Surrogate-model predictions

{"compound": "diamond cubic silicon", "system": "pair made of a substitutional phosphorus dopant and a substitutional magnesium dopant", "method": "ML-predicted HSE06", "binding energy of the complex for neutral defects (energy cost of separating the pair) [eV]": 1.97}
{"compound": "carbon", "space_group": "Fd-3m, #227", "system": "pair made of potassium at an interstitial site and a substitutional nitrogen dopant", "method": "surrogate HSE06", "binding energy of the complex for N_C⁰ + K_i⁺ -> (N_C–K_i)⁺ (energy cost of separating the pair) [eV]": 0.83}
{"compound": "tetragonal zirconia", "space_group": "P42/nmc, #137", "system": "interstitial vanadium diffusion, +1 charge state", "method": "estimated HSE06", "migration barrier [eV]": 2.2}
{"compound": "zircon-type hafnium silicate", "system": "pair made of hydrogen at an interstitial site and zinc replacing hafnium", "method": "ML-estimated HSE06", "binding energy of the complex for neutral defects (energy cost of separating the pair) [eV]": 6.34}
{"compound": "rhombohedral lanthanum aluminate", "system": "pair made of iron at an interstitial site and nitrogen replacing oxygen", "method": "estimated HSE06", "remark": "shallow levels aren't counted", "acceptor level (-/0) above Ev [eV]": 4.23}
{"compound": "monoclinic gallium oxide", "system": "pair made of magnesium replacing gallium and lanthanum replacing gallium", "method": "surrogate HSE06", "binding energy of the complex for La_Ga⁰ + Mg_Ga⁻ -> (La_Ga–Mg_Ga)⁻ (energy cost of separating the pair) [eV]": 0.07}
{"compound": "rutile tin dioxide", "space_group": "P42/mnm, #136", "system": "Bi_i diffusion, +5 charge state", "method": "surrogate r2SCAN", "migration barrier [eV]": 1.7}
{"compound": "ZnTe", "space_group": "F-43m", "system": "Y on Zn's site next to interstitial Be", "method": "ML-predicted HSE06", "binding energy of the complex for Y_Zn⁺ + Be_i²⁺ -> (Y_Zn–Be_i)³⁺ (energy cost of separating the pair) [eV]": -0.5}
{"compound": "wurtzite gallium nitride", "space_group": "P63mc, #186", "system": "manganese–vacancy pair moving on the gallium sublattice, -3 charge state", "method": "ML-predicted r2SCAN", "migration barrier [eV]": 2.1}
{"compound": "wurtzite aluminum nitride", "space_group": "P63mc, #186", "system": "pair made of carbon replacing nitrogen and silver replacing aluminum", "method": "surrogate HSE06", "binding energy of the complex for Ag_Al⁺ + C_N⁺ -> (Ag_Al–C_N)²⁺ (energy cost of separating the pair) [eV]": 3.52}
{"compound": "h-boron nitride", "space_group": "P63/mmc, #194", "system": "pair made of indium replacing boron and hafnium replacing boron", "method": "ML-predicted HSE06", "binding energy of the complex for Hf_B⁰ + In_B⁰ -> (Hf_B–In_B)⁰ (energy cost of separating the pair) [eV]": 0.76}
{"compound": "zinc-blende gallium arsenide", "space_group": "F-43m, #216", "system": "pair made of hydrogen at an interstitial site and calcium replacing gallium", "method": "ML-predicted HSE06", "binding energy of the complex for neutral defects (energy cost of separating the pair) [eV]": 2.14}
{"compound": "zinc-blende cadmium telluride", "system": "pair made of nitrogen at an interstitial site and gallium replacing cadmium", "method": "ML-estimated HSE06", "binding energy of the complex for Ga_Cd⁺ + N_i⁺ -> (Ga_Cd–N_i)²⁺ (energy cost of separating the pair) [eV]": -0.04}
{"compound": "zircon (ZrSiO4)", "system": "pair made of an oxygen monovacancy and tungsten replacing zirconium", "method": "ML-estimated HSE06", "remark": "shallow levels aren't counted", "triple acceptor level (3-/2-) below Ec [eV]": 0.43}
{"compound": "zinc-blende boron arsenide", "space_group": "F-43m, #216", "system": "Ta_i diffusion, +1 charge state", "method": "estimated r2SCAN", "migration barrier [eV]": 2.73}
{"compound": "B4 zinc oxide", "system": "pair made of an oxygen monovacancy and zirconium replacing zinc", "method": "surrogate HSE06", "binding energy of the complex for Zr_Zn²⁺ + V_O²⁺ -> (Zr_Zn–V_O)⁴⁺ (energy cost of separating the pair) [eV]": -1.85}
{"compound": "β-silicon nitride", "system": "pair made of niobium replacing silicon and carbon replacing silicon", "method": "estimated HSE06", "binding energy of the complex for C_Si²⁻ + Nb_Si⁻ -> (C_Si–Nb_Si)³⁻ (energy cost of separating the pair) [eV]": 1.32}
{"compound": "alpha-alumina", "space_group": "R-3c, #167", "system": "pair made of hafnium replacing aluminum and calcium replacing aluminum", "method": "ML-HSE06", "remark": "shallow levels aren't counted", "acceptor level (-/0) above Ev [eV]": 7.19}
{"compound": "2H-tungsten disulfide", "space_group": "P63/mmc, #194", "system": "pair made of iron at an interstitial site and lutetium replacing tungsten", "method": "estimated HSE06", "remark": "shallow levels aren't counted", "donor level (0/+) above Ev [eV]": 0.83}
{"compound": "HfO2", "space_group": "Pca21", "system": "F on O's site next to La on Hf's site", "method": "ML-HSE06", "remark": "shallow levels aren't counted", "double donor level (+/2+) above Ev [eV]": 0.42}
{"compound": "IGZO", "space_group": "P2/m, #10", "system": "pair made of interstitial oxygen and potassium at an interstitial site, ordered arrangement of the alloy atoms", "method": "surrogate HSE06", "remark": "shallow levels aren't counted", "transition level (-/+) below Ec [eV]": 0.76}
{"compound": "calcium fluoride", "space_group": "Fm-3m, #225", "system": "pair made of nickel at an interstitial site and arsenic replacing calcium", "method": "ML-estimated HSE06", "remark": "shallow levels aren't counted", "donor level (0/+) above Ev [eV]": 5.36}
{"compound": "2H-molybdenum disulfide", "space_group": "P63/mmc, #194", "system": "pair made of oxygen at an interstitial site and fluorine replacing sulfur", "method": "ML-predicted HSE06", "binding energy of the complex for F_S⁻ + O_i⁰ -> (F_S–O_i)⁻ (energy cost of separating the pair) [eV]": 0.65}
{"compound": "quartz (silica)", "space_group": "P3221, #154", "system": "pair made of carbon at an interstitial site and calcium replacing silicon", "method": "estimated HSE06", "binding energy of the complex for Ca_Si²⁻ + C_i⁺ -> (Ca_Si–C_i)⁻ (energy cost of separating the pair) [eV]": 3.34}
{"compound": "alpha-tin monoxide", "space_group": "P4/nmm, #129", "system": "pair made of strontium replacing tin and chlorine replacing oxygen", "method": "ML-predicted HSE06", "binding energy of the complex for Cl_O⁺ + Sr_Sn⁰ -> (Cl_O–Sr_Sn)⁺ (energy cost of separating the pair) [eV]": 0}
{"compound": "cubic yttrium oxide", "system": "pair made of zinc replacing yttrium and silicon replacing yttrium", "method": "surrogate HSE06", "binding energy of the complex for neutral defects (energy cost of separating the pair) [eV]": 4.7}
{"compound": "zinc-blende AlAs", "space_group": "F-43m", "system": "Li on Al's site next to W on Al's site", "method": "ML-estimated HSE06", "remark": "shallow levels aren't counted", "acceptor level (-/0) above Ev [eV]": 1.11}
{"compound": "Sc2O3", "space_group": "Ia-3", "system": "W migration by the interstitial mechanism, bixbyite, charge +2", "method": "ML-predicted r2SCAN", "migration barrier [eV]": 2.32}
{"compound": "alpha-germanium", "system": "pair made of chlorine at an interstitial site and a substitutional arsenic dopant", "method": "estimated HSE06", "binding energy of the complex for As_Ge⁺ + Cl_i⁺ -> (As_Ge–Cl_i)²⁺ (energy cost of separating the pair) [eV]": -0.15}
{"compound": "anatase (titanium dioxide)", "system": "pair made of magnesium replacing titanium and carbon replacing titanium", "method": "estimated HSE06", "binding energy of the complex for C_Ti⁰ + Mg_Ti⁰ -> (C_Ti–Mg_Ti)⁰ (energy cost of separating the pair) [eV]": 1.06}
{"compound": "2H-tungsten diselenide", "space_group": "P63/mmc, #194", "system": "pair made of titanium replacing tungsten and lanthanum replacing tungsten", "method": "surrogate HSE06", "binding energy of the complex for La_W⁰ + Ti_W⁻ -> (La_W–Ti_W)⁻ (energy cost of separating the pair) [eV]": 0.75}
{"compound": "MgO", "space_group": "Fm-3m", "system": "N migration by the interstitial mechanism, rock-salt, charge -3", "method": "ML-HSE06", "migration barrier [eV]": 2.04}